At the ML-DFT-r2SCAN level, a-Si18.5Al9.3Y4.6Ti3.2O64.3 (remark: a learned potential made the glass) shows an estimated band gap Eg including band-tail states of 3.39 eV.

At the ML-r²SCAN+rVV10 with HSE06 band edges level, a Se antisite on the Te site in Zn2TeSe (space group I-42d, no. 122) (growth conditions giving the lowest defect formation energy) (remark: further charges may be stable) shows a formation energy with the Fermi level at midgap of 0.05 eV.

According to ML-DFT-r2SCAN, Sc4RhGa3 (space group Pmm2, no. 25) has a formation energy per atom of -0.73 eV per atom.

At the ML-HSE06 + spin-orbit coupling level, the In0.3125Al0.5625Ga0.125N/InN heterojunction on a (0001) AlN substrate (remark: this method failed a lab check) shows an electron barrier from In0.3125Al0.5625Ga0.125N into InN of -0.97 eV.

At the ML-DFT-r2SCAN level, the AlInGa2P4(130) surface (space group Cc, no. 9) (from the bulk band edges) shows an ionization potential of 5.53 eV.

At the ML-DFT-r2SCAN level, LiPbP3O9 (space group P1) shows an electron band mass of 1.53 m0.

According to ML-DFT-r2SCAN, the amorphous Al2O3/crystalline Nb3VN4 interface (remark: a learned potential made the glass) has an unrelaxed work of separation of 1.40 J/m².

According to an ML model of a dielectric-dependent hybrid + spin-orbit coupling, the SrSnO3/KTaO3 heterojunction on a (001) KNbO3 substrate (remark: this method failed a lab check) has an electron barrier from SrSnO3 into KTaO3 of -0.30 eV.

According to ML-DFT-r2SCAN, the (11-1) surface of NbO2 (space group P21/c) (from the bulk band edges) has an ionization potential of 4.34 eV.

According to ML-r²SCAN+rVV10, C8H16Br4Se4Sn (space group Cmcm) has an electron band mass of 0.73 m0.

According to ML-HSE06 + spin-orbit coupling, the MgSe0.8125S0.1875/InAs heterojunction on a (001) In0.625Al0.375As0.4375P0.5625 substrate (remark: this method failed a lab check) has an electron barrier from MgS0.1875Se0.8125 into InAs of -1.19 eV.

At the ML-DFT-HSE06 level, a-Ti17.3Si16O66.7 (remark: a learned potential made the glass) shows an estimated band gap Eg including band-tail states of 4.38 eV.